rhombohedral ZrSeS in R3m, Se on the Zr site / ML-DD-RSH-CAM (remark: further charges may be stable) / ε(0/1−) − Ev: 1.00 eV
monoclinic SbS2 in C2/m / ML-r²SCANh / high-frequency dielectric constant: 10.2
LiVMoO6 in Cmcm / ML-r2SCAN / electron effective mass m*: 2.8 m0
monoclinic MgCuOF2 in Cc / ML-r2SCAN / electron effective mass m*: 8.4 m0